* PdP2F8 (C2/m): ML-HSE predicted band gap 3.54 eV